Q: What does ML-r²SCAN give for amorphous Hf51Al26Ta23 oxide (remark: a learned potential made the glass)?
A: The dielectric constant κ (static) is 16.4.

Task: estimate the ML-r²SCAN result for amorphous gallium-tellurium (17 at.% Ga and 83 at.% Te) (remark: a learned potential made the glass).
Answer: dielectric constant κ (static) 29.8